A fitted model's guesses (not simulated directly):

[ML-DFT-r2SCAN] TiW3B4 (I4mm): elastic constant (C66) = 255.0 GPa
[ML-r²SCAN+rVV10] Pnma SrCO3(001) on Fm-3m Mg2Ge(111): shortest distance across = 2.06 Å
[ML-r²SCAN+rVV10] Cs4CoSb2S8 (P-1): electron density of states mass = 6.9 m_e
[ML-DFT-r2SCAN] Ga2Si2O7 (C2/m, No. 12), at a temperature of 300 K: median lifetime (heat carriers) = 7.0 ps
[ML-r²SCAN+rVV10 shifted to the HSE06 gap] GdKRb2Cl6 (Fm-3m, No. 225): refractive index at long wavelengths = 1.555
[ML-DFT-r2SCAN] HoLaAl2Mn2 (P-3m1): elastic constant (C13) = 36 GPa
[ML-r²SCAN+U+rVV10] CrF3 (Pnma, No. 62), at a temperature of 300 K: lattice thermal conductivity = 13.6 W/(m K)
[ML-DFT-r2SCAN] In2PbK2O6 (C2/m, No. 12): hole density of states mass = 9.9 m_e
[ML-DFT-r2SCAN] Bi2NbTi5Sb2 (P4/mmm, No. 123): unscreened plasma energy of free electrons = 2.63 eV
[ML-r²SCAN, against HSE06's band edges] alpha-Mo3Bi2O12, Cu_i center: defect's deepest level, from the nearer band edge = 1.36 eV
[ML-r²SCAN+rVV10] In24Te7As8Se16S (Pmmn, No. 59): cohesive energy = 3.21 eV/atom
[ML-r²SCAN+rVV10] In2MgTe4 (R-3m, No. 166), at a temperature of 300 K: lattice thermal conductivity (c) = 1.04 W/(m K)
[ML-DFT-r2SCAN] La2PbO2S3 (Pnma), (011) surface: predicted gap at face = 1.10 eV
[ML-DFT-r2SCAN] BaZn2Si2O7 (Cmcm), (150) surface: filled surface states above valence top = 0.379 eV
[ML-DFT-r2SCAN] NiAg2Sn (R-3m): daylight through a 10 nm film = 28.7 %
[ML-r²SCAN+rVV10] ZrP9 (R-3m, No. 166): absorption of a small sphere in water (400 to 700 nm) = 9.4 μm²/μm³